Estimates, from a fitted model

Columns: ML-estimated band gap [electronvolts]; ML-estimated thermal conductivity κ [W/(m K)]; ML-estimated melting temperature [K]; ML-estimated bulk modulus [GPa]; ML-estimated tensile modulus [GPa]
CuSbPbS1.27Se1.73: 1.00 0.54 846 35.3 44.2
CaCuSeO: 1.17 4.5 1283 59 59
FeS0.05Te1.95: 0.34 3.0 1306 90 165
Mg0.6Fe0.4WO4 (magnesium iron tungsten oxide): 2.18 3.0 1529 144 159
LaOI0.8Cl0.2: 4.93 2.7 1646 35.2 56
KYTe3Cd: 1.82 0.9 1262 22.4 33.1
Sc8Cd3Se15 (scandium cadmium selenide): 1.56 2.4 1634 70 62
Al4SnC4 (aluminum tin carbide) (No. 186): 1.95 10 1764 151 224